Surrogate-model predictions

Within ML-estimated r²SCAN+rVV10, Fd-3m Ge(111) on F-43m GaP(111)B is found to have a work of separation of 1.89 J/m².
Pm-3m NdHg(111) on P-3m1 HfTe2(0001) was studied in ML-estimated r²SCAN+rVV10, where its work of separation equals 1.22 J/m².
Pm-3m SrTl(110) on R-3m PdCoO2(0001) was studied in ML-estimated r²SCAN+rVV10, where its work of separation equals 3.65 J/m².
I-42d MgGeAs2(110) on I-42d AgInS2(110) was studied in ML-estimated r²SCAN+rVV10, where its work of separation equals 1.3 J/m².
I4/mmm ZrH2(112) on Pbcm TlF(100) was studied in ML-estimated r²SCAN+rVV10 (remark: this method failed a lab check: work of separation), where its work of separation equals 0.73 J/m².
Within ML-estimated r²SCAN+rVV10, the orthorhombic CuSe2(001)/cubic CaO(100) interface (remark: this method failed a lab check: work of separation) is found to have a work of separation of 0.53 J/m².
the orthorhombic TiSi(001)/orthorhombic AlGaN2(100) [wurtzite (11-20)] interface was studied in ML-estimated r²SCAN+rVV10 (remark: this method failed a lab check: work of separation), where its work of separation equals 1.69 J/m².
Ca(111) deposited on VSi2(0001) was studied in ML-estimated r²SCAN+rVV10 (remark: this method has passed no lab check, and failed one on pairs that react), where its work of separation equals 1.92 J/m².
the orthorhombic CuTe(001)/orthorhombic BaAg2(011) interface was studied in ML-estimated r²SCAN+rVV10, where its work of separation equals 0.88 J/m².
the hexagonal Mo2GaC(0001)/orthorhombic TiGe2(111) interface was studied in ML-estimated r²SCAN+rVV10, where its work of separation equals 3.85 J/m².
Within ML-estimated r²SCAN+rVV10, P-62m Pd2Ge(11-21) on Im-3m W(110) is found to have a work of separation of 3.95 J/m².
Within ML-estimated r²SCAN+rVV10, the InSe(0001) (P63/mmc)/orthorhombic YCuS2(001) interface is found to have a work of separation of 0.3 J/m².
I4/mmm TiAl3(112) on I4/mmm Gd2BiO2(001) was studied in ML-estimated r²SCAN+rVV10, where its work of separation equals 2.01 J/m².
Within ML-estimated r²SCAN+rVV10, the half-Heusler YNiSb(100)/cubic MgRh2O4(100) interface is found to have a work of separation of 3.97 J/m².
Within ML-estimated r²SCAN+rVV10, the hexagonal Ti(10-11)/cubic Mo3Ga(111) interface is found to have a work of separation of 5 J/m².
Within ML-estimated r²SCAN+rVV10, Pd(111) deposited on TaC(001) (remark: this method has passed no lab check, and failed one on pairs that react) is found to have a work of separation of 3.34 J/m².
Within ML-estimated r²SCAN+rVV10, the rhombohedral Bi3Se4(0001)/cubic AlSb(111)B interface (remark: this method failed a lab check: work of separation) is found to have a work of separation of 0.3 J/m².
Within ML-estimated r²SCAN+rVV10, the hexagonal TiB2(0001)/orthorhombic GdAlO3(001) interface (remark: this method failed a lab check: work of separation) is found to have a work of separation of 2.65 J/m².
P4132 Ta3Al2C(100) on Pnna GeAsSe(001) was studied in ML-estimated r²SCAN+rVV10 (remark: this method failed a lab check: work of separation), where its work of separation equals 1.77 J/m².
the tetragonal FePt(001)/hexagonal perovskite Ba5Ta4O15(0001) interface was studied in ML-estimated r²SCAN+rVV10 (remark: this method failed a lab check: work of separation), where its work of separation equals 0.26 J/m².
the FeB-type ZrGe(001)/face-centered cubic Ag(110) interface was studied in ML-estimated r²SCAN+rVV10, where its work of separation equals 1.96 J/m².
Within ML-estimated r²SCAN+rVV10, Pnma YScO3(100) on P63/mmc WS2(0001) is found to have a work of separation of 0.38 J/m².
Within ML-estimated r²SCAN+rVV10, P6/mmm NdGa2(10-11) on Pnma NdScO3(001) (remark: this method failed a lab check: work of separation) is found to have a work of separation of 1.47 J/m².
I4/mmm SrO2(001) on P-3m1 CaMg2N2(0001) was studied in ML-estimated r²SCAN+rVV10, where its work of separation equals 0.69 J/m².